Machine-learning estimates, not calculations

LaVO₄(010) covered by FePt(100) by surrogate r²SCAN+rVV10 (remark: this method failed a lab check: work of separation) -> ideal work of separation (W_sep) 1.24 J m-2